Approximate values: calculated results with some random noise added.

For the migration barrier (in all three dimensions) of N interstitial migration in diamond-cubic Ge (Fd-3m, singly positive) (remark: The final single points moved r2SCAN's barrier by -0.13 eV, so it depends on the k-points, or on which electronic state a run finds), approximate hybrid DFT (HSE06) yields 0.48 eV.
In this work, the metastable transition level below conduction band (0/-1) for a H–H defect pair (H<sub>i</sub>–H<sub>i</sub>) in polar orthorhombic HfO<sub>2</sub> (Pca2<sub>1</sub>) at the approximate hybrid DFT (HSE06) level is 0.3 eV.
For Ag interstitial migration in ordered ferroelectric Hf<sub>0.5</sub>Zr<sub>0.5</sub>O<sub>2</sub> (Pc, singly positive), the upper bound on the migration barrier (within the (0 1 0) plane) at the approximate DFT (r2SCAN) level of theory is about 1.2 eV.
In this work, the binding energy (positive if they attract) (N_O(+3) + Na_Zn(-1) → N_O–Na_Zn(+2)) for N on O's site next to Na on Zn's site in wurtzite ZnO (P63mc) (remark: the host may rearrange around N_O(+3); a level of Na_Zn may be missing) at the approximate DFT (r2SCAN) level is about 2.0 eV.
In the approximate hybrid DFT (HSE06) description of an O–Si defect pair (O<sub>N</sub>–Si<sub>B</sub>) in cubic BN (F-43m), the binding energy (positive if they attract) (between neutral defects) is 2.17 eV.
For the segregation energy (from the interior of Ge) of interstitial lithium at the interface of germanium grown on (111)-oriented silicon (at a coverage of 1.95 × 10¹⁴ atoms cm⁻²), approximate DFT (r2SCAN) yields -0.1 eV.
For Cu as an interstitial at the interface of Ge on Si0.25Ge0.75(001) (0.79×10¹⁴ per cm²) (remark: another sort of site lies lower; the alloy is an ordered stand-in), we find the approximate DFT (r2SCAN) segregation energy (from the interior of Si0.25Ge0.75) to be about -0.04 eV.
We report the approximate DFT (r2SCAN) energy relative to the main interface site (in place of Al, in the first atomic layer of In0.5Al0.5As) for cadmium incorporated on aluminum, gallium or indium sites at the interface between In<sub>0.5</sub>Al<sub>0.5</sub>As and the In<sub>0.5</sub>Ga<sub>0.5</sub>As(001) substrate (at a coverage of 1.44 × 10¹⁴ atoms cm⁻²) as 0.1 eV.
If approximate DFT (r2SCAN) is used for Ca solute in Ti at 500 K, the resulting segregation energy at the deepest site is about -0.3 eV.
The value we adopt for the approximate hybrid DFT (HSE06) transition level above valence band (+1/0) of a vacancy–H defect pair (V<sub>Si</sub>–H<sub>i</sub>) in diamond cubic Si (Fd-3m) is 0.10 eV.
Going by approximate DFT (r2SCAN), the migration barrier (in all three dimensions) for Hf interstitial migration in zinc blende ZnSe (F-43m, doubly positive) should be about 0.7 eV.
Within the approximate r2SCAN+rVV10 with HSE06 band edges approximation, the valence offset (film less substrate) for P63/mmc MoSe2(0001) on F-43m BN(110) takes the value about 2.9 eV.
For a system consisting of the SnS/BiTeI vdW heterojunction (remark: unreliable, as it has next to no gap), the approximate r2SCAN+rVV10 with HSE06 band edges electron barrier from the lower sheet into the upper is about 1.9 eV.
